formula & symmetry & system & theory & remark & result \\
\hline
amorphous Zr58W34B8 & - & - & ML-DFT-r2SCAN & a learned potential made the glass & ρ 9.94 g/cm^3 \\
trigonal C₇H₇CaNO₆ & P3 & - & ML-r²SCAN+rVV10 & - & mh 9.4 m₀ \\
Ge2RuO6 & P-31m & - & ML-DFT-r2SCAN & - & formation enthalpy -1.50 eV/atom \\
amorphous Ge37As30Te33 & - & - & ML-r²SCAN+rVV10 & a learned potential made the glass & elastic modulus (E) 31.5 GPa \\
amorphous SiO₂/HfO₂ interface modified by an oxide layer of 50 at.% Te and 50 at.% Nb on a cation basis & - & - & ML-DFT-r2SCAN & a learned potential made the glass; this method failed a lab check; the HfO2 is largely crystalline & ΔVth -0.655 V \\
rhombohedral CaTh(PO₄)₂ & R-3c & - & ML-MS2 & - & formation enthalpy -3.10 eV/atom \\
Fm-3m PbS(110) on P21/c Ca3WO6(10-1) & - & - & ML-r²SCAN+rVV10 with HSE06 band edges & - & VBO (PbS relative to Ca₃WO₆) 2.85 eV \\
(110) monoclinic SrBi₂VO₆ surface & C2/c & from the bulk band edges & ML-r²SCAN+U & - & ionization potential 4.12 eV \\
tetragonal KLi₂VS₄ & I-42m & - & ML-DFT-r2SCAN & - & formation enthalpy -1.31 eV/atom \\
film of CrSi2-type tantalum digermanide (10-11) on body-centered cubic molybdenum(110) & - & - & ML-r²SCAN+rVV10 & this method failed a lab check & ideal work of separation (W_sep) 3.95 J/m2 \\
monolayer germanium monosulfide/antimony(01-12) interface & - & - & ML-r²SCAN+rVV10 with HSE06 band edges & this method failed a lab check & ΦBn 1.14 eV \\
Sr3HgV12O32 & C2/m & - & ML-DFT-HSE06 & - & estimated band gap Eg 1.89 eV \\